Machine-learning estimates (not calculations).

- HgDyKTe$_{3}$(010) (Cmcm, orthorhombic): ML-r²SCAN (remark: 4f levels left out) ionization potential 3.45 eV
- Bi$_{3}$SbTe$_{6}$(01-18) (R3m, rhombohedral): ML-RPBE C adsorption energy (RPBE) 4.51 eV
- C7H3CdNO4 (P2_1/c), fluorine atom occupying an oxygen lattice site: ML-r2SCAN with HSE06 band edges (remark: further charges may be stable) ε(+/0) − E$_{v}$ 2.86 eV
- K$_{6}$AlIn$_{4}$Sb$_{7}$(021) (Cmc2$_{1}$, orthorhombic), from the bulk band edges: ML-HSE06 ionization potential 3.62 eV
- YTlRh$_{2}$ (P4/mmm, tetragonal): ML-r²SCAN predicted E$_{gap}$ 0.00 eV
- orthorhombic FeAl$_{3}$Si$_{2}$ (001)/cubic Cu (111) interface: ML-r2SCAN+rVV10 (remark: this method failed a lab check) work per unit area to separate the interface into two free surfaces 3.10 J m⁻²
- amorphous Ge63Sn30Hf7 oxide: ML-r2SCAN+rVV10 (remark: a learned potential made the glass) energy of formation -1.81 eV/atom
- zinc aluminum sulfide (ZnAl$_{2}$S$_{4}$) (Cm, monoclinic), Zn-on-Al antisite defect: ML-DD-RSH-CAM (remark: further charges may be stable) ε(+/0) − E$_{v}$ 0.33 eV